Properties predicted by machine learning.

C13H11I3OS (No. 2) | ML-r2SCAN+rVV10 | electron DOS effective mass 4.6 m₀